Machine-learning estimates, not calculations

Fm-3m SrF2(110) on P-4m2 AlInP2(112) [zincblende (110)] / ML-estimated r2SCAN+rVV10 / work of separation 1 J/m²
Cu$_{2}$ZnSnS$_{4}$(001) (I-4) on top of K$_{2}$Se$_{3}$(010) (Cmc2$_{1}$) / ML-estimated r2SCAN+rVV10 / work of separation 1.1 J/m²
Fm-3m Pt(111) on P-421m AgYTe2(101) / ML-estimated r2SCAN+rVV10 (remark: this method failed a lab check: work of separation) / work of separation 2.3 J/m²
I23 Bi12SiO20(110) on R3m BaTiO3(11-20) / ML-estimated r2SCAN+rVV10 / work of separation 0.9 J/m²
Pd(001) deposited on corundum-type In$_{2}$O$_{3}$(0001) / ML-estimated r2SCAN+rVV10 (remark: this method failed a lab check: a work of adhesion's change between two substrates) / work of separation 1.6 J/m²
P42/mnm IrO2(100) on P42/mnm SnO2(110) / ML-estimated r2SCAN+rVV10 (remark: this method failed a lab check: work of separation) / work of separation 1.8 J/m²
Ti$_{2}$O(10-10) (P-3m1) on top of SrS$_{2}$(100) (I4/mcm) / ML-estimated r2SCAN+rVV10 (remark: this method failed a lab check: work of separation) / work of separation 3.8 J/m²
Zn(0001) deposited on quartz-type GeO$_{2}$(0001) / ML-estimated r2SCAN+rVV10 (remark: this method failed a lab check: a work of adhesion's change between two substrates) / work of separation 0.3 J/m²
CoAl(110) deposited on MoO$_{2}$(010) / ML-estimated r2SCAN+rVV10 (remark: this method has passed no lab check, and failed one on pairs that react) / work of separation 1.8 J/m²
Ti$_{2}$N(110) (P4$_{2}$/mnm) on top of Nb(100) (Im-3m) / ML-estimated r2SCAN+rVV10 / work of separation 3.7 J/m²
Cmcm CaTi2O4(010) on Pna21 ZnSiN2(100) / ML-estimated r2SCAN+rVV10 (remark: this method failed a lab check: work of separation) / work of separation 2.4 J/m²
FeAl$_{3}$Si$_{2}$(100) (Pbcn) on top of Ba$_{2}$PdF$_{6}$(100) (Cmce) / ML-estimated r2SCAN+rVV10 (remark: this method failed a lab check: work of separation) / work of separation 1.4 J/m²